Within ML-r2SCAN, the Re/BeTe(001) interface is found to have a γ$_{int}$ of 1.97 J/m^2.
the Rh$_2$Si/GaN(10-10) interface was studied in ML-r2SCAN, where its γ$_{int}$ equals 1.68 J/m^2.
Within ML-r2SCAN, the AuSb$_2$/GaN(10-10) interface is found to have a γ$_{int}$ of 1.53 J/m^2.
Within ML-r2SCAN, the YIr$_2$/Ge(111) interface is found to have a γ$_{int}$ of 0.28 J/m^2.
the PtSn/InGaP$_2$(110) interface was studied in ML-r2SCAN, where its γ$_{int}$ equals 0.70 J/m^2.
the MgCu$_2$/6H-SiC(0001) interface was studied in ML-r2SCAN, where its γ$_{int}$ equals 1.59 J/m^2.
the NbAu$_2$/AlGaSb$_2$(110) interface was studied in ML-r2SCAN, where its γ$_{int}$ equals 0.81 J/m^2.
Within ML-r2SCAN, HfGa3 on diamond(110) is found to have a γ$_{int}$ of 3.59 J/m^2.
the Er$_2$Pt/SiGe(100) interface was studied in ML-r2SCAN, where its γ$_{int}$ equals -0.29 J/m^2.
the Sc$_3$In/AlGaN$_2$(000-1) interface was studied in ML-r2SCAN, where its γ$_{int}$ equals -2.31 J/m^2.
the Zr$_3$Ga$_2$/4H-SiC(0001) interface was studied in ML-r2SCAN, where its γ$_{int}$ equals 1.41 J/m^2.
the YPb$_3$/GaN(10-10) interface was studied in ML-r2SCAN, where its γ$_{int}$ equals 0.30 J/m^2.